Values estimated by a neural network for known or invented materials (not first-principles results)

crystal; symmetry; case; method; remark; result
CaZnAg2GeTeS2; P-1, triclinic; Ag self-interstitial (Ag_i); an ML model of the study of a defect (r²SCAN+rVV10, against HSE06's band edges); further charges may be stable; defect's formation energy in mid-gap, under the growth that favours it 0.87 eV
amorphous La0.8Ga0.2O1.5 gate dielectric on Si; -; -; ML-r²SCAN with hybrid band edges; "a learned potential made the glass; this method failed a lab check"; electron barrier 1.75 eV
Y2MnCo2(001) surface; Cmce, orthorhombic; -; ML-r2SCAN; -; work function 2.87 eV
Sr2Mg2Zr4Al9; C2/c, monoclinic; -; ML-r²SCAN, quasi-harmonic to first order; -; mean linear thermal expansion at 300 K by r2SCAN 11.5 10⁻⁶/K